Approximate values from a learned model (not simulated directly):

Calculations on Ba0.5Pb0.5HfO3/LaScO3 on BaHf0.75Ti0.25O3(001) with an ML model of a dielectric-dependent hybrid+SOC (remark: this method failed a lab check) yield a conduction band offset (LaScO3 relative to Ba0.5Pb0.5HfO3) of 1.40 eV. With ML-DFT (r2SCAN), we obtain for the AlBaO3 (0001) surface (P6_3/mmc, #194) a r²SCAN adsorption energy of H of -1.98 eV. With ML-DFT (r2SCAN), we obtain for CaSe2Sn (R-3m, #166) (remark: without LO-TO splitting) a top zone-centre optical mode of 204 cm^-1. Calculations on Al2O15Rh2Ta2Zr2 (P321, #150) with ML-DFT (r2SCAN) yield a bulk elastic modulus of 225 GPa. Calculations on CaCu2NiO4 (P2/m, #10) (temperature: 300) with ML-DFT (r2SCAN) yield a mean κ_lat at 300 K with no phonon–isotope scattering (r2SCAN phonon BTE) of 11.9 W/m-K. Calculations on cubic SrCl2(111)/cubic Mg2Ge(111) with ML-r2SCAN+rVV10 with HSE06 band edges yield a valence band offset (SrCl2 relative to Mg2Ge) of -5.30 eV. Calculations on La2VPN (P21/m) with ML-DFT (r2SCAN) yield a predicted VBM–CBM gap of 0.00 eV. Calculations on AlMoO8W2 (P2/c, #13) with ML-r2SCAN+U yield an average electron effective mass of 4.7 m0. Calculations on Al2CaCu4O6S4 (Pc, #7) with ML-r2SCANh yield a total (electronic + ionic) dielectric constant of 11.4. With ML-DFT (r2SCAN), we obtain for FSeZn (C2, #5) (remark: without LO-TO splitting) a top zone-centre optical mode of 433 cm^-1. Calculations on Cu2S5Sr2Zr (C2/m, #12) with ML-r2SCAN+rVV10 yield a bulk elastic modulus of 64 GPa. Calculations on F incorporated on the Se sublattice (F_Se) in epsilon-GaSe with ML-r2SCAN+rVV10 with HSE06 band edges (remark: further charges may be stable) yield a transition level ε(0/−) measured from the VBM of 0.84 eV. With ML-r2SCAN+rVV10, we obtain for a NiAl(110) coating on Sn-terminated CaSnO3(010) (remark: this method failed a lab check) a reversible work per unit area to separate the interface into two free surfaces of 2.02 J/m². Calculations on KAgThS3 (P-1) with ML-r2SCAN+rVV10 yield an E_f of -1.61 eV/atom. Calculations on a Hf3Pt gate electrode on a-HfSiO4 with ML-DFT (r2SCAN) (remark: a learned potential made the glass) yield a work of adhesion Wad for rigid separation of 2.88 J/m². With ML-r2SCAN+rVV10 with HSE06 band edges, we obtain for monolayer InSe supported on graphite (remark: this method failed a lab check) an n-type Schottky barrier of 0.45 eV. With ML-r2SCAN+rVV10, we obtain for Pm-3m TiRe(111) on Fd-3m Si(111), fit 2 (remark: this method failed a lab check) a work per unit area to separate the interface into two free surfaces of 4.45 J/m². Calculations on the Ta3Sn/InAlAs2(110) metal-semiconductor junction with ML-DFT (r2SCAN) yield an interface energy of 0.88 J/m². With ML-r2SCAN+rVV10 with HSE06 band edges, we obtain for cubic MgPd(110) on half-Heusler LiAlSi(110) (remark: this method failed a lab check) an n-type Schottky barrier of 0.14 eV. With ML-DFT (r2SCAN), we obtain for the (01-18) surface of MgIn11MoO22 (R3m) (from the bulk band edges) a VBM depth below vacuum of 5.68 eV. With ML-r2SCAN+rVV10, we obtain for amorphous Ni23Ge3Te74 (remark: a learned potential made the glass) a density of 5.82 g/cm3. Calculations on a neutral O vacancy in NaGdTi4Fe3O13 (P1) (O-rich) with ML-hybrid DFT (HSE06) yield a formation energy E_f of 5.51 eV. With ML-r2SCAN+rVV10 on a learned potential's paths, we obtain for Ca migration by the vacancy mechanism in Ca5Sn2N6 (Pbam) (charge: 2, path: the easiest) a diffusion energy barrier of 0.81 eV. Calculations on Bi3Ca2 (R-3c, #167) with ML-DFT (r2SCAN) yield a plasma frequency ωp of 3.11 eV. Calculations on orthorhombic Pd3B(010) on rhombohedral Bi2Te3(0001) with ML-r2SCAN+rVV10 with HSE06 band edges (remark: this method failed a lab check) yield an n-type Schottky barrier of -0.61 eV. With ML-r2SCAN+U, we obtain for HgO4PbRb2 (C2, #5) (remark: without LO-TO splitting) a top zone-centre optical mode of 607 cm^-1. With ML-RPBE, we obtain for the CuFe3Rh (001) surface (P4mm, #99) an Ead of N using RPBE of -0.47 eV. With ML-DFT (r2SCAN), we obtain for the CoCr2NiTa2 (211) surface (Amm2, #38) a work function Φ of 4.30 eV. Calculations on the BiCu2F8Li (112) surface (I422, #97) (from the bulk band edges) with ML-hybrid DFT (HSE06) yield a VBM depth below vacuum of 9.18 eV. Calculations on amorphous La1S1.29N0.14 on InP with ML-r2SCAN with hybrid band edges (remark: a learned potential made the glass; this method failed a lab check) yield a conduction band offset (La1S1.29N0.14 relative to InP) of 1.66 eV. Calculations on YMn2Ga6Si6Ge12 (P-1) with ML-r2SCAN+rVV10 yield a bulk elastic modulus of 77 GPa. Calculations on Ca3Sb9Ti7Y8 (C2/m, #12) with ML-r2SCAN+rVV10 yield a bulk elastic modulus of 71 GPa.